an ML model of a learned potential predicts that melt-quenched amorphous Al0.75Si0.21Hf0.04Ox has a density of 3.0 g/cm³.
ML-r2SCAN gives melt-quenched amorphous Si0.36B0.26Al0.22Nb0.16Ox (remark: a learned potential made the glass) a static dielectric constant of 5.7.
ML-r2SCAN+rVV10 predicts that LaCoSb2Mo3P5 (Cm) has a plasma frequency of 2.1 eV.
ML-r2SCAN gives InGaP2 (110) with a Ta overlayer an interface energy of -0.3 J/m².
ML-r2SCAN predicts that Li5Ge (R-3m) has an estimated band gap of 0.0 eV.
ML-r2SCAN gives NiRuIr4 intermetallic (R-3m) an estimated band gap of 0.0 eV.
ML-r2SCAN gives amorphous Si52Al48 oxynitride with 22% N (remark: a learned potential made the glass) a formation energy of -2.5 eV/atom.
ML-HSE06 gives Li on Cd's site in CdInSbTe (R3m) (remark: further charges may be stable) a transition level above valence band (0/-1) of 0.0 eV.
ML-r2SCAN gives ZnCa2F6 (zinc calcium fluoride) (P2_1/c) (T = 300 K) an isotopically pure lattice thermal conductivity of 2.1 W/(m K).
ML-HSE06 + SOC gives the In0.6875Al0.1875Ga0.125As/InP0.6875Sb0.3125 interface, strained to GaSb (001) (remark: this method failed a lab check) an electron barrier from the first layer into the second of 0.2 eV.
ML-r2SCAN+rVV10 predicts that amorphous S58B42 oxynitride with 87% N (remark: a learned potential made the glass) has a formation energy of -0.7 eV/atom.
ML-HSE06 + SOC gives the GaSb/Cd0.1875Mg0.8125Se interface, strained to GaSb (001) (remark: this method failed a lab check) an electron barrier from the first layer into the second of 0.1 eV.
ML-r2SCAN gives the (0001) surface of MoCuP2 (P63/mmc) an adsorption energy of O by r2SCAN of 0.4 eV.
ML-r2SCAN gives LiNdTi2O6 (Pmc21) a hole mass of 4 m_e.
ML-r2SCAN+rVV10 gives melt-quenched amorphous Te0.42Si0.23Ge0.18Sb0.17 (remark: a learned potential made the glass) a formation energy of 0.1 eV/atom.
ML-r2SCAN+rVV10 gives InAsS4 (P3m1) (T = 300 K) an isotopically pure lattice thermal conductivity of 3 W/(m K).